{"compound": "tetragonal SrCuAl2Si", "space_group": "I4mm", "method": "ML-DFT-r2SCAN", "real permittivity ε′ at 633 nm": 11.5}
{"compound": "orthorhombic MoPd2Au4", "space_group": "Immm", "method": "ML-DFT-r2SCAN", "real permittivity ε′ at 633 nm": -5.1}
{"compound": "hexagonal Dy6NiBi2", "space_group": "P-62m", "method": "ML-DFT-r2SCAN", "real permittivity ε′ at 633 nm": 3.4}
{"compound": "Y2RuZrN", "space_group": "P4/mmm", "method": "ML-DFT-r2SCAN", "real permittivity ε′ at 633 nm": 0.7}